Si₃Ge(112) [diamond structure (110)]/AlN(10-10) | ML-r²SCAN+rVV10 with HSE06 band edges | valence offset (film less substrate) 3.01 eV